Estimates, from a fitted model

For each compound: ML-estimated volume per atom [Å³]; ML-estimated coefficient of thermal conductivity [W m⁻¹ K⁻¹]; ML-estimated formation enthalpy [eV/atom]; ML-estimated shear modulus [GPa]
K3Ga3N4: 15.7 6.4 -0.47 45.8
P4/nmm CdHF: 12.7 8.8 -1.15 15.6
P2_1/c Ba2ZnTeS6: 26 0.78 -1.23 19.2
C2/c La2B6H6O15: 9.7 2.60 -2.44 32.3
NaY3F10: 12.6 2.53 -4.24 42.3
C6H4N5Mo2Se4: 16.0 3.36 0.13 10.4
Ti3B2F10: 12.8 2.47 -3.17 22.3
TbRu2Si1.6Ge0.4: 16.6 25.9 -0.86 77
Cs2CuSeO4Br2: 25 0.83 -1.27 7.3
SrNb4O11: 13.1 2.11 -2.99 43.5
BaSr2NiGe2O8: 14.4 1.82 -2.51 43.3
GaV: 14.3 19.2 -0.30 79
Ag2O11Na3: 13.7 2.52 -0.59 12.9
P2_1/c YbScO3: 12.0 4.31 -3.84 87
MgSnAs2: 27 5.6 -0.37 23.6
SrMgSi2O6: 11.6 4.24 -3.33 67